A fitted model's guesses for materials that may not exist.

Rh2 Sr1 Ti1 in I4/mmm was studied in ML-r2SCAN, where its reflectivity for light of wavelength 550 nm equals 47.0 %.
Within ML-r2SCAN, B1 Pd6 Sr1 Y2 in R-3m is found to have a reflectivity for light of wavelength 550 nm of 51.2 %.
Within ML-r2SCAN, Ga1 Mn3 Ru4 in Pmmm is found to have a reflectivity for light of wavelength 550 nm of 56.5 %.
Within ML-r2SCAN, Ba1 Pd1 Si6 in P4/mmm is found to have a reflectivity for light of wavelength 550 nm of 51.2 %.
Within ML-r2SCAN, Co2AlGa in Pm-3m is found to have a reflectivity for light of wavelength 550 nm of 49.8 %.
Within ML-r2SCAN, C1 Co4 N2 O1 in I4/mmm is found to have a reflectivity for light of wavelength 550 nm of 54.9 %.
Within ML-r2SCAN, Co1 Sn3 Y4 in P4/mmm is found to have a reflectivity for light of wavelength 550 nm of 46.9 %.
Cu5 Ga1 Si1 in Cmcm was studied in ML-r2SCAN, where its reflectivity for light of wavelength 550 nm equals 60.8 %.
Within ML-r2SCAN, Co1 Cu1 Ni6 in Fm-3m is found to have a reflectivity for light of wavelength 550 nm of 68.5 %.
Y2RuGe in P21/m was studied in ML-r2SCAN, where its reflectivity for light of wavelength 550 nm equals 52.7 %.
Within ML-r2SCAN, Ir1 Pt2 Si9 Th3 in I4mm is found to have a reflectivity for light of wavelength 550 nm of 52.8 %.
Within ML-r2SCAN, cementite-type Pd3Si is found to have a reflectivity for light of wavelength 550 nm of 56.1 %.
Within ML-r2SCAN, BaGa4Cu4Sn3 in P-1 is found to have a reflectivity for light of wavelength 550 nm of 68.4 %.
Mg4 N1 in Pm-3m was studied in ML-r2SCAN, where its reflectivity for light of wavelength 550 nm equals 58.2 %.
Within ML-r2SCAN, Cu3Si in I4/mmm is found to have a reflectivity for light of wavelength 550 nm of 59.7 %.
Ge1 La4 Se3 in Cmmm was studied in ML-r2SCAN, where its reflectivity for light of wavelength 550 nm equals 25.9 %.
Within ML-r2SCAN, FeRh3Co2 in P4/mmm is found to have a reflectivity for light of wavelength 550 nm of 62.1 %.
neptunium sesquisulfide in Pnma was studied in ML-r2SCAN, where its reflectivity for light of wavelength 550 nm equals 25.8 %.
Eu2Ga2Co2P in C2/m was studied in ML-r2SCAN+rVV10, where its reflectivity for light of wavelength 550 nm equals 45.6 %.
Ca1 Ge3 Ru1 in R-3m was studied in ML-r2SCAN, where its reflectivity for light of wavelength 550 nm equals 47.9 %.
Within ML-r2SCAN, C1 Ir9 Mo1 Rh9 Ti4 in P3m1 is found to have a reflectivity for light of wavelength 550 nm of 64.0 %.
Within ML-r2SCAN, Cr1 Rh3 in I4/mmm is found to have a reflectivity for light of wavelength 550 nm of 72.4 %.
Fe2Ir4InAl in P4/mmm was studied in ML-r2SCAN, where its reflectivity for light of wavelength 550 nm equals 53.6 %.
Al4 Nb1 V1 in F-43m was studied in ML-r2SCAN, where its reflectivity for light of wavelength 550 nm equals 54.6 %.